Estimated by a model fitted to DFT

Crystal  Functional  Remark  Ideal work of separation [J/m^2]
Pm-3m ZrRu(110) on Pnma CaZrO3(001)  estimated r2SCAN+rVV10  this method failed a lab check: work of separation  2.3
MgAg(110) (Pm-3m)/PtSe2(0001) (P-3m1)  estimated r2SCAN+rVV10  -  1
Pm-3m TbZn(111) on P6/mmm BaAg5(0001)  estimated r2SCAN+rVV10  -  2.1
Pm-3n Nb3Sn(100) on I4/mmm Ba2ZrO4(001)  estimated r2SCAN+rVV10  this method failed a lab check: work of separation  1.4